Values estimated by a neural network for materials that may not exist

With ML-r2SCAN+rVV10, we obtain for bilayer BaI(OH) (remark: this method failed a lab check) a work of separation W_sep of 0.332 J m-2.
With ML-r2SCAN+rVV10, we obtain for bilayer CrPS4 (remark: this method failed a lab check) a work of separation W_sep of 0.254 J m-2.
With ML-r2SCAN+rVV10, we obtain for bilayer Nb2AgTe4 (remark: this method failed a lab check) a work of separation W_sep of 0.449 J m-2.
With ML-r2SCAN+rVV10, we obtain for bilayer OsSe2 (remark: this method failed a lab check) a work of separation W_sep of 0.443 J m-2.
With ML-r2SCAN+rVV10, we obtain for bilayer Cd(OH)2 (remark: this method failed a lab check) a work of separation W_sep of 0.549 J m-2.
Calculations on bilayer Re3Te4Br with ML-r2SCAN+rVV10 (remark: this method failed a lab check) yield a work of separation W_sep of 0.336 J m-2.
With ML-r2SCAN+rVV10, we obtain for bilayer PtOsTe4 (remark: this method failed a lab check) a work of separation W_sep of 0.596 J m-2.
Calculations on bilayer CrBr3 with ML-r2SCAN+rVV10 (remark: this method failed a lab check) yield a work of separation W_sep of 0.202 J m-2.
With ML-r2SCAN+rVV10, we obtain for bilayer ZnAu2Se4 (group 186) (remark: this method failed a lab check) a work of separation W_sep of 0.340 J m-2.
Calculations on bilayer CoI2 with ML-r2SCAN+rVV10 (remark: this method failed a lab check) yield a work of separation W_sep of 0.217 J m-2.
Calculations on bilayer TiTeSe with ML-r2SCAN+rVV10 (remark: this method failed a lab check) yield a work of separation W_sep of 0.331 J m-2.
Calculations on bilayer CoBr3 with ML-r2SCAN+rVV10 (remark: this method failed a lab check) yield a work of separation W_sep of 0.224 J m-2.
With ML-r2SCAN+rVV10, we obtain for bilayer TiGeTe (remark: this method failed a lab check) a work of separation W_sep of 0.462 J m-2.
Calculations on bilayer CrAg2Te4 with ML-r2SCAN+rVV10 (remark: this method failed a lab check) yield a work of separation W_sep of 0.392 J m-2.
Calculations on bilayer MgCu3Br2(OH)6 with ML-r2SCAN+rVV10 (remark: this method failed a lab check) yield a work of separation W_sep of 0.684 J m-2.
With ML-r2SCAN+rVV10, we obtain for bilayer SnC4F2O4(F2O)2 (remark: this method failed a lab check) a work of separation W_sep of 0.182 J m-2.